# Estimates from a network trained on simulations for known or invented materials (not first-principles results)

We ran ML-r2SCAN+U on the (01-12) surface of YFe3(BO3)4 [R32] (from the bulk band edges) and found that its ionization energy is 7.3 eV.
We ran ML-HSE06 on the (100) surface of C18H16MnN5O4 [P-1] (from the bulk band edges) and found that its ionization energy is 5.5 eV.
When the (001) Ca3Ti2O5F4 surface [I4/mmm] (from the bulk band edges) is calculated with ML-r2SCAN, the ionization energy is 6.5 eV.
When the (111) SrNi3O4 surface [Cmmm] (from the bulk band edges) is calculated with ML-HSE06, the ionization energy is 4.7 eV.
When the (010) K2Y4Cu4Se9 surface [C2/m] (from the bulk band edges) is calculated with ML-HSE06, the ionization energy is 4.7 eV.
We ran ML-r2SCAN+rVV10 on the (100) Cs2Te3 surface [Pnma] (from the bulk band edges) and found that its ionization energy is 4.2 eV.
We ran ML-HSE06 on the (001) RhPTe surface [Pbca] (from the bulk band edges) and found that its ionization energy is 5.3 eV.
We ran ML-r2SCAN on the (010) MnSeO3 surface [P21/m] (from the bulk band edges) and found that its ionization energy is 5.9 eV.
We ran ML-r2SCAN+rVV10 on the (01-1) BaAg2GeTeS3 surface [P1] (from the bulk band edges) and found that its ionization energy is 4.6 eV.
We ran ML-HSE06 on the (10-1) Ba2V3O8 surface [C2/m] (from the bulk band edges) and found that its ionization energy is 5.2 eV.
When the (1-10) Tb2Zn6Cd9Se12S6 surface [P-1] (from the bulk band edges) is calculated with ML-r2SCAN+rVV10 (remark: 4f levels left out), the ionization energy is 6.0 eV.
When the (010) SnTaO3F surface [P21/c] (from the bulk band edges) is calculated with ML-r2SCAN+rVV10, the ionization energy is 6.0 eV.